Estimated by a model fitted to DFT

compound  symmetry  case  functional  remark  result
rutile GeO2  P42/mnm  Al_Ge-Zr_Ge pair  ML-HSE06  -  binding energy with pair and constituents neutral 0.12 eV
sapphire (Al2O3)  -  Sr_Al-V_O complex  surrogate HSE06  -  neutral complex dissociation energy 5.14 eV
monoclinic HfO2  P21/c  B on Hf's site next to interstitial Co  ML-estimated HSE06  shallow levels aren't counted  transition level above valence band (+3/+2) 0.19 eV
hafnon, HfSiO4  -  Ge on Si's site next to Zr on Hf's site  ML-predicted HSE06  shallow levels aren't counted  -2/-3 ionization level above the VBM 6.79 eV
zinc-blende SiGe  -  Na interstitial beside substitutional Cu on the Si sublattice, an ordered alloy  ML-HSE06  -  reaction energy gain for Cu_Si(-2) + Na_i(+1) → Cu_Si–Na_i(-1) 0.91 eV
La2O3  -  +1 state of interstitial Cl atoms, hexagonal  ML-r2SCAN  -  rate-limiting migration barrier 1.21 eV
bixbyite In2O3  -  nearest-neighbor pair of tin substituting for indium and oxygen substituting for indium  ML-HSE06  shallow levels aren't counted  +2/+1 transition level relative to the CBM (downward) 0.78 eV
MgO  Fm-3m  lutetium on the magnesium site next to a missing magnesium atom  ML-estimated HSE06  shallow levels aren't counted  ε(0/-1) referenced to the valence band edge 0.75 eV
α-quartz SiO2  -  Cu_Si-V_O complex  ML-predicted HSE06  shallow levels aren't counted  CBM-referenced depth of ε(-1/-2) 2.55 eV
wurtzite GaN  -  complex of manganese at a gallium site and a Zn_Ga substitution  estimated HSE06  shallow levels aren't counted  ε(0/-1) referenced to the valence band edge 1.33 eV
4H-SiC  -  Bi on C's site next to Ge on Si's site  ML-estimated HSE06  -  pair binding energy at total charge +1 -0.07 eV
rutile TiO2  -  Te_O-V_O complex  ML-estimated HSE06  -  energy released by the reaction Te_O(+2) + v_O(+2) → Te_O–v_O(+4) 0.66 eV
tetragonal ZrO2  -  interstitial Cr atom with charge +3  surrogate r2SCAN  -  activation energy for migration 2.01 eV
silicon  -  La on the Si site paired with a Mn_i interstitial  surrogate HSE06  shallow levels aren't counted  ε(+1/0) referenced to the valence band edge 0.79 eV
orthorhombic Si2N2O  -  P on Si's site next to interstitial Cr  estimated HSE06  shallow levels aren't counted  thermodynamic -2/-3 level above the valence band 6.02 eV
BN  F-43m  interstitial Nb, q = +1, zinc-blende  estimated r2SCAN  -  rate-limiting migration barrier 1.79 eV
monoclinic Ga2O3  -  vanadium interstitial adjacent to Ge at the Ga position  ML-estimated HSE06  -  binding energy (positive if they attract) (Ge_Ga(+1) + vanadium_i(+2) → Ge_Ga–vanadium_i(+3)) -0.79 eV
BeO  P63mc  Zr migration by the interstitial mechanism, wurtzite, charge 0  ML-estimated r2SCAN  -  migration barrier 1.48 eV
wurtzite AlN  P63mc  Ta at a site normally held by Al adjacent to one Si atom in place of a host Al atom  ML-predicted HSE06  -  fixed-charge binding energy for Si_Al(+1) + Ta_Al(-2) → Si_Al–Ta_Al(-1) 1.46 eV
HfZrO4  Pc  Re at a site normally held by Zr paired with the Fe interstitial at nearest-neighbour distance, an ordered alloy  ML-estimated HSE06  shallow levels aren't counted  transition level above valence band (+5/+4) 2.14 eV
rutile SnO2  -  Zn atom occupying a Sn site beside Re at a Sn site  ML-HSE06  -  energy gain upon Re_Sn(+3) + Zn_Sn(-2) → Re_Sn–Zn_Sn(+1) 2.87 eV
diamond  -  nearest-neighbor pair of a Si_C substitution and boron at a carbon site  ML-estimated HSE06  shallow levels aren't counted  0/-1 thermodynamic level (from VBM) 1.66 eV
cubic AlAs  -  complex of Sn at an Al site and a Mn_i interstitial  ML-predicted HSE06  -  energy gain upon Sn_Al(+1) + Mn_i(+1) → Sn_Al–Mn_i(+2) -0.32 eV
fluorite CaF2  -  Cl_F-F_i complex  estimated HSE06  -  charge-neutral pair binding energy 1.49 eV